Surrogate-model predictions

According to surrogate r²SCAN+rVV10, Ru(10-10) on top of Cd(0001) has a separation work of 2.85 J/m^2.
At the surrogate r²SCAN+rVV10 level, ScGe$_2$(010) on top of GaAs(110) (remark: this method failed a lab check: work of separation) shows a separation work of 1.46 J/m^2.
At the surrogate r²SCAN+rVV10 level, SrWO$_4$(001) on top of LaTaO$_4$(100) shows a separation work of 0.77 J/m^2.
At the surrogate r²SCAN+rVV10 level, Re(0001) on RuO2(101) (rutile structure) (remark: this method has passed no lab check, and failed one on pairs that react) shows an ideal work of separation (W$_{sep}$) of 3.48 J/m^2.
At the surrogate r²SCAN+rVV10 level, Fm-3m Cu(100) on Pca21 HfO2(110) (remark: this method failed a lab check: work of separation) shows a separation work of 1.52 J/m^2.
At the surrogate r²SCAN+rVV10 level, Pt(110) on top of Mg(10-10) shows a separation work of 4.38 J/m^2.
At the surrogate r²SCAN+rVV10 level, HoS(100) on top of NbC(100) shows a separation work of 1.47 J/m^2.
According to surrogate r²SCAN+rVV10, Nb$_3$Sn(111) on top of PbTi$_3$O$_7$(001) (remark: this method failed a lab check: work of separation) has a separation work of 2.45 J/m^2.
According to surrogate r²SCAN+rVV10, Au(111) on top of SiO$_2$(001) (P4$_3$2$_1$2) (remark: this method failed a lab check: work of separation) has a separation work of 1.28 J/m^2.
At the surrogate r²SCAN+rVV10 level, LaCu$_2$(0001) on top of Al(111) shows a separation work of 2.63 J/m^2.
At the surrogate r²SCAN+rVV10 level, Nb$_3$S$_4$(10-10) on top of LaPb$_3$(110) shows a separation work of 1.59 J/m^2.
According to surrogate r²SCAN+rVV10, TaNi$_2$(110) on top of NaI(100) (remark: this method failed a lab check: work of separation) has a separation work of 0.57 J/m^2.